ML estimates (not first-principles results):

At the ML-r2SCAN level, B11Co14Fe71W4 metallic glass (remark: a learned potential made the glass) shows a formation energy E_f of 0.11 eV atom⁻¹.

At the ML-r²SCAN+rVV10 level, amorphous Ge42Se36Te22 (remark: a learned potential made the glass) shows a formation energy E_f of -0.07 eV atom⁻¹.

At the ML-r²SCAN+rVV10 level, a-Ga48Se48Zn4 (remark: a learned potential made the glass) shows a formation energy E_f of -0.54 eV atom⁻¹.

According to ML-r²SCAN+rVV10, a-Si0.72B0.2Al0.08O1.86 (remark: a learned potential made the glass) has a formation energy E_f of -2.90 eV atom⁻¹.

According to ML-r²SCAN+rVV10, a-Ba15Ga24Se50Te11 (remark: a learned potential made the glass) has a formation energy E_f of -0.80 eV atom⁻¹.

According to ML-r²SCAN+rVV10, a-S16Si22Te62 (remark: a learned potential made the glass) has a formation energy E_f of -0.12 eV atom⁻¹.

According to ML-r²SCAN+rVV10, amorphous Ge25In39Se36 (remark: a learned potential made the glass) has a formation energy E_f of -0.28 eV atom⁻¹.

At the ML-r²SCAN+rVV10 level, amorphous Si54Ti27Sb19 oxide (remark: a learned potential made the glass) shows a formation energy E_f of -2.76 eV atom⁻¹.